Estimated by a model fitted to DFT

Sr-terminated SrZrO3(101) with a Sn(100) overlayer | ML-r²SCAN+rVV10 (remark: this method failed a lab check: a work of adhesion's change between two substrates) | work of separation 0.79 J/m²
TiSi2(010) (Fddd) on a cubic Ti3AlN(110) substrate | ML-r²SCAN+rVV10 | work of separation 4.22 J/m²
cubic NdTe(100) on a cubic Ir3Ge7(110) substrate | ML-r²SCAN+rVV10 | work of separation 1.63 J/m²
Pnma PdGe(011) on Pnna BiTaO4(010) | ML-r²SCAN+rVV10 (remark: this method failed a lab check: work of separation) | work of separation 0.92 J/m²
tetragonal MoO2(100) on a cubic ThN(100) substrate | ML-r²SCAN+rVV10 | work of separation 2.57 J/m²
Ca(111) on Sn-ended Zr2SnC(0001) (211 MAX structure) | ML-r²SCAN+rVV10 (remark: this method has passed no lab check, and failed one on pairs that react) | work of separation 2.4 J/m²
cubic NaCl(110) on an orthorhombic SnWO4(010) substrate | ML-r²SCAN+rVV10 | work of separation 0.26 J/m²
LiTaO3(11−20) with a Ce(111) overlayer | ML-r²SCAN+rVV10 (remark: this method failed a lab check: a work of adhesion's change between two substrates) | work of separation 1.98 J/m²
cubic Ca3SnO(100) on a tetragonal AcOBr(001) substrate | ML-r²SCAN+rVV10 | work of separation 0.24 J/m²
P6/mmm NbAu2(10-11) on Pmc21 ScAlN2(110) [wurtzite (10-10)] | ML-r²SCAN+rVV10 (remark: this method failed a lab check: work of separation) | work of separation 2.66 J/m²
tetragonal BaHfN2(001) on a cubic Co3O4(100) substrate | ML-r²SCAN+rVV10 | work of separation 2.73 J/m²
cubic ScRh3(111) on an orthorhombic Cu2GeTe3(121) substrate | ML-r²SCAN+rVV10 | work of separation 2.68 J/m²
I4/mcm Fe2B(101) on R-3m RbTbSe2(10-11) | ML-r²SCAN+rVV10 (remark: this method failed a lab check: work of separation) | work of separation 0.88 J/m²
tetragonal AgInS2(110) on a tetragonal CuInSe2(110) substrate | ML-r²SCAN+rVV10 | work of separation 1.08 J/m²
cubic ZrN(100) on a cubic GaP(110) substrate | ML-r²SCAN+rVV10 (remark: this method failed a lab check: work of separation) | work of separation 1.3 J/m²
hexagonal AgAlO2(10-10) on a cubic TiPtGe(100) substrate | ML-r²SCAN+rVV10 | work of separation 1.4 J/m²
cubic Ir3Ge7(110) on a tetragonal Mo5Si3(110) substrate | ML-r²SCAN+rVV10 | work of separation 3.54 J/m²
corundum-structured Ga2O3(11−20) with a Pt(111) overlayer | ML-r²SCAN+rVV10 (remark: this method failed a lab check: a work of adhesion's change between two substrates) | work of separation 1.59 J/m²
ReB2(10−10) with a TiAl(101) overlayer | ML-r²SCAN+rVV10 (remark: this method has passed no lab check, and failed one on pairs that react) | work of separation 5.27 J/m²
tetragonal Nb4O5(201) on a trigonal Er2O2Se(0001) substrate | ML-r²SCAN+rVV10 (remark: this method failed a lab check: work of separation) | work of separation 2.02 J/m²
rhombohedral Mo3Te4(10-11) on an orthorhombic Nb2B3(010) substrate | ML-r²SCAN+rVV10 | work of separation 2.29 J/m²
orthorhombic ZrSi(010) on a tetragonal Zr3Ge(100) substrate | ML-r²SCAN+rVV10 | work of separation 3.1 J/m²
Fm-3m LaSe(100) on Fm-3m TbN(100) | ML-r²SCAN+rVV10 (remark: this method failed a lab check: work of separation) | work of separation 1.1 J/m²
monoclinic HgCdO2(11-1) on a cubic CdTe(110) substrate | ML-r²SCAN+rVV10 | work of separation 0.74 J/m²